None of the values below was calculated or measured; each is a machine-learned estimate of what the named method would yield. Some random noise has been added.

Method: ML-estimated r²SCAN; property: relaxed interfacial work of separation; structure: rutile-structured MgF2(100) covered first with B at 2.4 atoms per nm² and then with Cu(111) (remark: not checked against measurements); value: 0.4 J/m2.
The ML-estimated r²SCAN number for the relaxed film-substrate work of separation of the Cu(111)/paratellurite-structured TeO2(101) stack with F at 0.44 monolayer coverage between the layers (remark: not checked against measurements) is 0.2 J/m2.
Q: What is the ML-estimated r²SCAN work of separation for Ni(001) on rock salt-structured LiF(110) with 6.7 atoms/nm² of H trapped beneath the film (remark: not checked against measurements)? A: 0.4 J/m2.
Next is the Pb(001)/TiO2-terminated cubic perovskite-structured SrTiO3(001) stack with H at a coverage of 1.78 ML between the layers (remark: this method failed a lab check: a work of adhesion's change between two substrates), where ML-estimated r2SCAN+rVV10 puts the work of separation (relaxed separated slabs minus the joined interface, per unit area, with the impurity on its preferred side) at 0.5 J/m2.
The work of separation that ML-estimated r²SCAN assigns to the interface between Fe(110) and β-NaFeO2-structured MgSiN2(100) containing 1.1e15 atoms/cm² of N (remark: not checked against measurements) is 1.7 J/m2.
The relaxed work of separation that ML-estimated r2SCAN+rVV10 assigns to an overlayer of Au(111) on B-type pentoxide-structured Nb2O5(111) with 8.9 atoms of S per square nanometre at the buried interface (remark: this method failed a lab check: a work of adhesion's change between two substrates) is 0.4 J/m2.
If ML-estimated r2SCAN+rVV10 is used for the Ni(111)-on-Ta-terminated TaN(0001) (ε-TaN type) interface carrying B impurities at 5.7e14 cm⁻² (remark: this method has passed no lab check, and failed one on pairs that react), the resulting relaxed separation work (lower of the values for leaving the impurity on the film or on the substrate) is about 5.49 J/m2.
In the ML-estimated r²SCAN description of the Be(0001)/B-terminated aluminium diboride-structured TaB2(0001) junction incorporating a sheet density of 6.9e14 H atoms per cm² (remark: not checked against measurements), the relaxed adhesion energy (work per area to split the interface, minimized over which surface keeps the impurity) is 0.29 J/m2.
